ML-DFT (r2SCAN) gives the amorphous ZrO2–Sc3Ti interface, with 4.5 interfacial O atoms per nm² (remark: a learned potential made the glass) a rigid work of separation of 4.54 J/m^2. ML-r2SCAN+rVV10 predicts that RbThO2I (P21/m) has an average electron effective mass of 0.73 m_0. ML-r2SCAN with HSE06 band edges predicts that Ge (111) contacted by ScIr2 (remark: this method failed a lab check) has an electron Schottky barrier of 0.48 eV. ML-DFT (r2SCAN) predicts that HfNb2Bi (P42/mmc) has a resistivity ρ at 300 K of 133 micro-ohm cm. ML-DFT (r2SCAN) gives InGaAs2 (001) contacted by YSn3 a specific interfacial energy of -0.06 J/m^2. ML-r2SCAN+rVV10 with HSE06 band edges predicts that Pm-3m KZnF3(100) on R3m GeTe(11-20) has an E_v(KZnF3) - E_v(GeTe) of -3.17 eV. ML-hybrid DFT (HSE06) predicts that a La1 Nb1 O8 V1 Y1(110) slab (I4_1/amd, tetragonal) (from the bulk band edges) has an E_vac − E_VBM of 8.54 eV. ML-DFT (r2SCAN) gives rubidium niobium oxide (RbNbO3) (P2_1/c, monoclinic) an average electron effective mass of 5.5 m_0. ML-r2SCAN+rVV10 gives Cr(110) on B-ended Mo2B(001) (CuAl2 structure) (remark: this method failed a lab check) a work of separation of 4.82 J/m^2. ML-r2SCAN+rVV10 predicts that a-Ti0.63Ge0.29Ta0.08O2.04 (remark: a learned potential made the glass) has a mass per unit volume of 4.32 g/cc. ML-r2SCAN+rVV10 predicts that monolayer BiOBr on Au(111) has an unrelaxed W_sep of 0.39 J/m^2. ML-r2SCAN with HSE06 band edges predicts that Ge (110) contacted by α-FeSi2 (remark: this method failed a lab check) has an electron Schottky barrier of 0.57 eV. ML-DFT (r2SCAN) predicts that AlGaAs2 (001) contacted by Ti2In5 has a specific interfacial energy of 0.67 J/m^2. an ML model of the study of adsorption in HSE06+D4 (starting from r2SCAN's structures) predicts that a (131) slab of yttrium sulfide (Y2S3) (C2/m, monoclinic) has an adsorption energy ΔE_S calculated with HSE06+D4 of 0.01 eV. ML-DFT (r2SCAN) predicts that the (100) surface of Ca2Mg3AlF13 (P-1) has a surface energy of 0.62 J/m^2. ML-DFT (r2SCAN) predicts that titanium nickel phosphide (Ti2NiP) (P2_1/m, monoclinic) has a predicted energy gap of 0.00 eV. ML-r2SCAN with hybrid band edges predicts that amorphous La0.9Y0.1O1.5 on monolayer MoS2 (remark: a learned potential made the glass; this method failed a lab check) has a conduction band offset (CBO, barrier for electrons) of 3.73 eV. ML-r2SCAN with HSE06 band edges gives Nb3Os on β-Ga2O3(001) (remark: this method failed a lab check) an electron Schottky barrier of 0.02 eV. ML-r2SCAN with HSE06 band edges gives 3C-SiC (001) contacted by NiSb (remark: this method failed a lab check) an electron Schottky barrier of 0.65 eV. ML-r2SCAN+rVV10 predicts that K2TeI6 (P4/mnc) has an effective hole mass of 1.45 m_0. ML-DFT (r2SCAN) predicts that a-SiLaYOxNy (Si:La:Y = 73:19:8, O:N = 80:20) (remark: a learned potential made the glass) has a formation energy per atom (ΔE_f) of -2.73 eV atom⁻¹. ML-DFT (r2SCAN) gives the Ba-Sr-La-Pt compound BaSr2LaPt (P4/mmm, tetragonal) an intraband plasma frequency of 2.32 eV. ML-DFT (r2SCAN) gives a (103) slab of indium antimonide (InSb2) (P4_32_12, tetragonal) (from the bulk band edges) an E_vac − E_VBM of 4.81 eV. ML-hybrid DFT (HSE06) predicts that indium vanadium molybdenum oxide (In2VMoO6) (R3, rhombohedral) has a predicted energy gap of 1.71 eV.